Properties predicted by machine learning for real and hypothetical materials (not calculations)

| Formula | Symmetry | Case | Method | Remark | Result |
|---|---|---|---|---|---|
| Cd<sub>0.875</sub>Mg<sub>0.125</sub>S/In<sub>0.625</sub>Ga<sub>0.375</sub>As<sub>0.5</sub>Sb<sub>0.5</sub> grown on InP(001) | - | - | ML-HSE06 with spin–orbit coupling | this method failed a lab check | conduction band offset ΔE<sub>c</sub> (positive if lower in the first layer) 0.01 eV |
| amorphous Hf46Zr25Nb18Al11 oxide | - | - | ML-r2SCAN+rVV10 | a learned potential made the glass | E<sub>form</sub> -3.49 eV/atom |
| As<sub>2</sub>S<sub>3</sub> | P-1, #2 | - | ML-r2SCAN+D4 | - | static dielectric constant κ 8.1 |
| ordered K<sub>0.5</sub>Na<sub>0.5</sub>LiMgSiS<sub>4</sub> | P-4, #81 | - | ML-r2SCAN | - | static dielectric constant κ 7.9 |
| In<sub>0.75</sub>Al<sub>0.25</sub>P/Al<sub>0.4375</sub>Ga<sub>0.5625</sub>As<sub>0.75</sub>P<sub>0.25</sub> grown on GaP(110) | - | - | ML-HSE06 with spin–orbit coupling | this method failed a lab check | conduction band offset ΔE<sub>c</sub> (positive if lower in the first layer) 0.21 eV |
| K2GeTeO6 | P-31c | (0001) surface, from the bulk band edges | ML-HSE06 | - | E<sub>vac</sub> − E<sub>VBM</sub> 4.90 eV |
| niobium carbide (Nb<sub>2</sub>C) | I4/mcm, #140 | (110) facet | ML-r2SCAN | - | electron work function 3.33 eV |
| ordered InSe<sub>0.5</sub>S<sub>0.5</sub> | Pmn2<sub>1</sub>, #31 | - | ML-r2SCAN+rVV10 | - | electron effective mass m* 0.31 m_0 |
| C13H9MnF2N2S | Cc | - | ML-r2SCAN+rVV10 | - | predicted VBM–CBM gap 2.47 eV |
| thorium copper sulfide (Th<sub>2</sub>CuS) | Cmcm, #63 | (110) facet | ML-r2SCAN | - | electron work function 2.93 eV |
| In<sub>0.3125</sub>Ga<sub>0.6875</sub>P<sub>0.4375</sub>Sb<sub>0.5625</sub>/In<sub>0.8125</sub>Al<sub>0.1875</sub>As<sub>0.3125</sub>P<sub>0.6875</sub> grown on In<sub>0.375</sub>Ga<sub>0.625</sub>As(001) | - | - | ML-HSE06 with spin–orbit coupling | this method failed a lab check | conduction band offset ΔE<sub>c</sub> (positive if lower in the first layer) -0.21 eV |
| lithium vanadium oxide (Li<sub>3</sub>VO<sub>3</sub>) | P4<sub>2</sub>/mnm, #136 | - | ML-r2SCAN | - | static dielectric constant κ 10.5 |
| Si/Dy<sub>2</sub>Zn<sub>2</sub>O<sub>5</sub> interface | - | - | ML-r2SCAN with hybrid band edges | a learned potential made the glass; this method failed a lab check; 4f levels left out | conduction band offset ΔE<sub>c</sub> (positive if lower in the semiconductor) 0.48 eV |
| C6H12ZnO14P2 | P2 | - | ML-r2SCAN and r2SCAN+rVV10 | - | optical permittivity ε<sub>opt</sub> 2.47 |
| Cs<sub>2</sub>K<sub>3</sub>La<sub>3</sub>Sc<sub>2</sub>Te<sub>20</sub> | P1, #1 | - | ML-r2SCAN+rVV10 | - | directionally averaged lattice thermal conductivity κ<sub>l</sub> at 300 K for a monoisotopic composition (Peierls–Boltzmann equation, r2SCAN) 0.39 W/m·K |
| barium gold plutonium telluride (BaAuPuTe<sub>3</sub>) | Cmcm, #63 | - | ML-r2SCAN+rVV10 | - | hole mass 0.73 m_0 |
| La0.5Bi0.5Ga0.75Sc0.25O3/CaSnO3 on KTa0.5Nb0.5O3(001) | - | - | an ML model of a dielectric-dependent hybrid with spin–orbit coupling | this method failed a lab check | conduction band offset ΔE<sub>c</sub> (positive if lower in the first layer) -0.64 eV |
| In<sub>0.625</sub>Al<sub>0.375</sub>As<sub>0.8125</sub>Sb<sub>0.1875</sub>/In<sub>0.875</sub>Ga<sub>0.125</sub>As grown on In<sub>0.35</sub>Ga<sub>0.65</sub>As(001) | - | - | ML-HSE06 with spin–orbit coupling | this method failed a lab check | valence band offset ΔE<sub>v</sub> (positive if lower in the second layer) 0.04 eV |
| intermetallic Ru<sub>2</sub>Pd<sub>3</sub>(110) slab | I4/mmm, #139 | - | ML-r2SCAN | - | surface formation energy 1.91 J m⁻² |
| C4H9ClN2 | C2/c | (11-1) surface | ML-r2SCAN+rVV10 | - | E<sub>vac</sub> − E<sub>VBM</sub> 6.10 eV |
| silver aluminum sulfide (AgAlS<sub>2</sub>) | R-3m, #166 | - | ML-r2SCAN | - | optical permittivity ε<sub>opt</sub> 6.36 |
| Au in Ru at 400 K | - | - | ML-r2SCAN | - | free energy of solute segregation to grain boundaries -0.73 eV |
| intermetallic CaRhIn | Imma, #74 | - | ML-r2SCAN | - | rigidity modulus 38.8 GPa |
| two-layer Ta<sub>2</sub>MoS<sub>6</sub> slab | - | - | ML-r2SCAN+rVV10 | this method failed a lab check | W<sub>sep</sub> 0.368 J m⁻² |
| amorphous Mg54Ti38Si8 oxide | - | - | an ML model of a learned potential | - | mass density 3.60 g/cm^3 |
| Au (110)/BiOCl monolayer | - | - | ML-r2SCAN+rVV10 | - | unrelaxed work of adhesion 0.44 J m⁻² |
| B2Hf4Ti3 | P63/mcm | - | ML-PBEsol | - | predicted VBM–CBM gap 0.00 eV |
| ScTi2Al | Cmcm | - | ML-PBEsol | - | E<sub>f</sub> -0.21 eV/atom |
| ZrS<sub>3</sub> (001)/TbNiSb (100) interface | - | - | ML-r2SCAN+rVV10 with HSE06 band edges | 4f levels left out | valence band offset ΔE<sub>v</sub> (positive if lower in the substrate) -1.51 eV |
| In<sub>0.25</sub>Al<sub>0.0625</sub>Ga<sub>0.6875</sub>P/AlAs<sub>0.625</sub>P<sub>0.375</sub> grown on MgS<sub>0.6875</sub>Se<sub>0.3125</sub>(110) | - | - | ML-HSE06 with spin–orbit coupling | this method failed a lab check | conduction band offset ΔE<sub>c</sub> (positive if lower in the first layer) -0.07 eV |
| Ba<sub>2</sub>ZnN<sub>2</sub> (001)/Cu<sub>2</sub>O (110) interface, coincidence cell 2 | - | - | ML-r2SCAN+rVV10 with HSE06 band edges | - | valence band offset ΔE<sub>v</sub> (positive if lower in the substrate) 0.76 eV |
| francium actinium oxide (FrAcO<sub>2</sub>) | P6<sub>3</sub>/mmc, #194 | at 300 K | ML-r2SCAN | - | lattice thermal conductivity κ<sub>l</sub> in the absence of isotopic disorder 3.7 W/m·K |